Q: What does ML-HSE give for a-Si0.53Y0.47O0.883N0.588 (remark: a learned potential made the glass)?
A: The estimated band gap including tail states is 4.26 eV.

Task: estimate the ML-r²SCAN result for tetragonal La2Pd2Cd (space group No. 127).
Answer: shear elastic modulus 23.4 GPa

Q: What does ML-r²SCAN give for cubic MnAuSn2 (space group No. 216)?
A: The compression modulus is 74 GPa.

Q: What does ML-r2SCAN+rVV10 give for triclinic C12H18Cl4N2OZn (space group No. 2)?
A: The hole eff. mass is 8.7 mₑ.

Q: What does ML-r2SCAN+rVV10 give for Pbcn FeAl3Si2(001) on R-3 MgTiO3(0001) (remark: this method failed a lab check)?
A: The work of separation is 1.85 J m⁻².

Q: What does ML-r2SCAN+rVV10 give for a dilute solid solution of titanium in rhombohedral Sb (elemental antimony) (space group No. 166)?
A: The enthalpy of solution from the pure element is 0.70 eV.

Task: estimate the ML-GGA-PBEsol result for Mg5InGa (space group P4/mmm).
Answer: estimated band gap 0.00 eV

Q: What does ML-r2SCAN+rVV10 with HSE06 band edges give for orthorhombic CoAsS(120)/hexagonal CdSe(10-10)?
A: The VBO (film − the substrate) is 0.25 eV.

Q: What does ML-HSE give for amorphous S22Si29Se49 (remark: a learned potential made the glass)?
A: The estimated electronic gap not counting tail states is 3.15 eV.

Q: What does ML-r²SCAN give for monoclinic Ta2NbW5Os(11-2) surface (space group No. 12)?
A: The electron work function is 4.75 eV.

Q: What does ML-r2SCAN+rVV10 with HSE06 band edges give for orthorhombic Na2S5(001) covered by tetragonal CoPt(001) (remark: this method failed a lab check)?
A: The Schottky barrier to the conduction band is 1.93 eV.

Q: What does ML-r²SCAN give for a neutral Ba vacancy in BaPtSb2 (space group P4/nmm) (Ba-rich)?
A: The defect formation enthalpy ΔH_f is 4.03 eV.

Task: estimate the ML model of a learned potential result for amorphous Ga33Sb17Se23Te27.
Answer: density 5.16 g/cm^3

Task: estimate the ML-r2SCAN+rVV10 result for monoclinic Sc2O2S (scandium oxysulphide) (space group No. 15).
Answer: estimated band gap 2.79 eV

Task: estimate the ML-r2SCAN+rVV10 result for orthorhombic GeSe(001) deposited on half-Heusler YNiSb(100) (remark: this method failed a lab check).
Answer: work of separation 1.38 J m⁻²

Task: estimate the ML-r²SCAN result for the I impurity in Al at T = 400 K.
Answer: ΔG_seg (bulk → GB) -1.81 eV

Q: What does ML-r2SCAN+rVV10 give for rhombohedral NaHoS2 (space group No. 166)?
A: The hole eff. mass is 0.98 mₑ.

Q: What does ML-r²SCAN give for rhombohedral La2Zn17 (space group No. 166)?
A: The unscreened plasma frequency is 4.01 eV.

Task: estimate the ML-r2SCAN+rVV10 result for the (11-23) surface of LiYTe2 (space group R-3m).
Answer: valence band maximum below the vacuum level 5.03 eV

Task: estimate the ML model of the study of adsorption in HSE06+D4 (starting from r2SCAN+rVV10's structures) result for monoclinic Ag2MgSiTe4(010) surface (space group No. 7).
Answer: oxygen adsorption energy E_ads at the HSE06-D4 level 0.75 eV

Q: What does ML-r2SCAN+U and HSE06 give for tetragonal DyCrO3 (dysprosium orthochromite) (space group No. 135)?
A: The optical dielectric constant is 4.63.

Q: What does ML-HSE give for C30H39N3O7 (space group P1)?
A: The estimated band gap is 3.96 eV.

Task: estimate the ML-r²SCAN result for tetragonal Sc23Si8As2S13 (space group No. 139).
Answer: shear elastic modulus 65 GPa

Q: What does ML-r2SCAN with HSE06 band edges give for arsenic at the sulfur position (AsS) in tetragonal PtS (platinum monosulfide) (space group No. 131) (remark: further charges may be stable)?
A: The (-/0) charge transition level above the VBM is 0.18 eV.